| compound | theory | remark | predicted Tauc gap energy ET [eV] |
|---|---|---|---|
| a-Al2O3–HfO2–SiO2 (36.1 mol% Al2O3, 43.5 mol% HfO2, 20.4 mol% SiO2) | ML-r2SCAN with HSE06's shift | a learned potential made the glass; this method failed a lab check | 5.94 |
| amorphous Zr41La22Hf20Ti17 oxide | ML-r2SCAN with HSE06's shift | a learned potential made the glass; this method failed a lab check | 4.56 |
| amorphous Zn89Ta11 oxide | ML-r2SCAN with HSE06's shift | a learned potential made the glass; this method failed a lab check | 2.82 |
| a-Hf0.92Sr0.08O0.77N0.77 | ML-r2SCAN with HSE06's shift | a learned potential made the glass; this method failed a lab check | 3.21 |
| a-In18Ge18Se64 (at.%) | ML-r2SCAN with HSE06's shift | a learned potential made the glass; this method failed a lab check | 1.51 |
| a-As19Te40Se41 (at.%) | ML-r2SCAN with HSE06's shift | a learned potential made the glass; this method failed a lab check | 0.86 |
| amorphous Fe46Hf40Ti14 oxynitride with 28% N | ML-r2SCAN with HSE06's shift | a learned potential made the glass; this method failed a lab check | 3.28 |
| a-P0.56Y0.24Ge0.2O0.86N0.86 | ML-r2SCAN with HSE06's shift | a learned potential made the glass; this method failed a lab check | 4.52 |
| a-Si0.82B0.18O0.52N0.93 | ML-r2SCAN with HSE06's shift | a learned potential made the glass; this method failed a lab check | 4.79 |
| amorphous Hf89Zn11 oxynitride with 16% N | ML-r2SCAN with HSE06's shift | a learned potential made the glass; this method failed a lab check | 4.05 |
| amorphous Ag5Se86S9 | ML-r2SCAN with HSE06's shift | a learned potential made the glass; this method failed a lab check | 1.15 |
| a-Si11As36S53 (at.%) | ML-r2SCAN with HSE06's shift | a learned potential made the glass; this method failed a lab check | 1.99 |
| a-Fe28Zn28As39Sb5 (at.%) | ML-r2SCAN with HSE06's shift | a learned potential made the glass; this method failed a lab check | 1.65 |
| amorphous B58Al36Co6 oxide | ML-r2SCAN with HSE06's shift | a learned potential made the glass; this method failed a lab check | 5.20 |
| a-Y2O3–ZrO2–Ta2O5 (29.1 mol% Y2O3, 50.7 mol% ZrO2, 20.1 mol% Ta2O5) | ML-r2SCAN with HSE06's shift | a learned potential made the glass; this method failed a lab check | 5.00 |
| a-Al2O3–SiO2–K2O (46.9 mol% Al2O3, 46.2 mol% SiO2, 6.9 mol% K2O) | ML-r2SCAN with HSE06's shift | a learned potential made the glass; this method failed a lab check | 5.94 |